Neural-network predictions (not first-principles results).

ML-r2SCAN run on Ti6IrMg2 in P-62m finished: resistivity times mean free path = 25.9 ×10⁻¹⁶ Ω m²
ML-r2SCAN run on Yb5Eu5Tl3Hg3 in C2/m finished: resistivity times mean free path = 41.2 ×10⁻¹⁶ Ω m²
ML-r2SCAN run on SrCoGe in Pnma finished: resistivity times mean free path = 41.9 ×10⁻¹⁶ Ω m²
ML-r2SCAN+rVV10 run on TlPm4Te3 in Cmmm finished: resistivity times mean free path = 27.8 ×10⁻¹⁶ Ω m²
ML-r2SCAN run on Al2Ni3 in P4/mbm finished: resistivity times mean free path = 12.0 ×10⁻¹⁶ Ω m²
ML-r2SCAN run on ScCuAl4 in Cmcm finished: resistivity times mean free path = 19.4 ×10⁻¹⁶ Ω m²
ML-r2SCAN+rVV10 run on Li3F2 in P3m1 finished: resistivity times mean free path = 36.8 ×10⁻¹⁶ Ω m²
ML-r2SCAN run on Ca3Zn2Ge3 in R3m finished: resistivity times mean free path = 127 ×10⁻¹⁶ Ω m²
ML-r2SCAN run on HfTi4Zn2Ag3O4 in P-6m2 finished: resistivity times mean free path = 23.7 ×10⁻¹⁶ Ω m²
ML-r2SCAN run on CaRh5P2 in Immm finished: resistivity times mean free path = 15.6 ×10⁻¹⁶ Ω m²
ML-r2SCAN run on RuRhZnB in I4 finished: resistivity times mean free path = 10.4 ×10⁻¹⁶ Ω m²
ML-r2SCAN run on Y2RhPt9 in P4/mmm finished: resistivity times mean free path = 13.0 ×10⁻¹⁶ Ω m²